Machine-learning estimates, not calculations

formula & method & remark & result \\
\hline
W2C(010) deposited on TmAu(110) & ML-predicted r²SCAN+rVV10 & - & work of interfacial separation 3.8 J/m2 \\
Fm-3m Co(110) on P63/mmc Nb2GaC(0001) & ML-predicted r²SCAN+rVV10 & - & work of interfacial separation 4.7 J/m2 \\
Cmcm YGe3(001) on Pm-3m CoAl(111) & ML-predicted r²SCAN+rVV10 & - & work of interfacial separation 4 J/m2 \\
Ta3AlC2(0001) deposited on InSe(0001) (P6_3/mmc) & ML-predicted r²SCAN+rVV10 & this method failed a lab check: work of separation & work of interfacial separation 1.8 J/m2 \\
C2/m Nb2Se(100) on P-4m2 HgCdTe2(100) [zincblende (110)] & ML-predicted r²SCAN+rVV10 & this method failed a lab check: work of separation & work of interfacial separation 1.1 J/m2 \\
Pd(001) on KMgF3(110) (cubic perovskite structure) & ML-predicted r²SCAN+rVV10 & this method failed a lab check: a work of adhesion's change between two substrates & work of separation (WoS) 0.6 J/m2 \\
Hf(10-11) deposited on Zr5Si3(10-10) & ML-predicted r²SCAN+rVV10 & - & work of interfacial separation 3.7 J/m2 \\
Pd3B(010) deposited on Ru2B3(10-12) & ML-predicted r²SCAN+rVV10 & - & work of interfacial separation 3.4 J/m2 \\
Mo2C(101) deposited on Au(100) & ML-predicted r²SCAN+rVV10 & - & work of interfacial separation 3.2 J/m2 \\
CoAl(110) on Si3N4(0001) (β-silicon nitride structure) & ML-predicted r²SCAN+rVV10 & this method failed its lab check & work of separation (WoS) 2.3 J/m2 \\
CrB(021) deposited on ScAl3(111) & ML-predicted r²SCAN+rVV10 & - & work of interfacial separation 4.7 J/m2 \\
Fm-3m Cu(100) on R-3m BaTiF6(01-12) & ML-predicted r²SCAN+rVV10 & this method failed a lab check: work of separation & work of interfacial separation 0.5 J/m2 \\
ZnGa2Te4(100) deposited on LaSF(001) & ML-predicted r²SCAN+rVV10 & - & work of interfacial separation 0.3 J/m2 \\
NbAu2(10-10) deposited on SrP(10-10) & ML-predicted r²SCAN+rVV10 & this method failed a lab check: work of separation & work of interfacial separation 2.4 J/m2 \\
P6/mmm MgB2(10-11) on P-3m1 TiTe2(0001) & ML-predicted r²SCAN+rVV10 & - & work of interfacial separation 0.8 J/m2 \\
Ru7B3(0001) deposited on RuAl(111) & ML-predicted r²SCAN+rVV10 & - & work of interfacial separation 4.9 J/m2 \\
Ti6Ge5(010) deposited on TiGa3(112) & ML-predicted r²SCAN+rVV10 & - & work of interfacial separation 2.7 J/m2 \\
Fe4N(111) deposited on PbTe(100) & ML-predicted r²SCAN+rVV10 & this method failed a lab check: work of separation & work of interfacial separation 1.9 J/m2 \\
Ra(100) deposited on LiI(100) & ML-predicted r²SCAN+rVV10 & this method failed a lab check: work of separation & work of interfacial separation 0.4 J/m2 \\
HfSi(110) deposited on Pd4S(001) & ML-predicted r²SCAN+rVV10 & - & work of interfacial separation 4.1 J/m2 \\
Ti5Si4(001) deposited on Tl2PtCl6(100) & ML-predicted r²SCAN+rVV10 & this method failed a lab check: work of separation & work of interfacial separation 1.9 J/m2 \\
C2/m Pt3Si(11-1) on P-62m TaN(11-20) & ML-predicted r²SCAN+rVV10 & - & work of interfacial separation 1.9 J/m2 \\
YB4(001) deposited on TaO2(110) & ML-predicted r²SCAN+rVV10 & - & work of interfacial separation 2.1 J/m2 \\
Pb(001) on MoO2(100) (tugarinovite structure) & ML-predicted r²SCAN+rVV10 & this method has passed no lab check, and failed one on pairs that react & work of separation (WoS) 0.7 J/m2 \\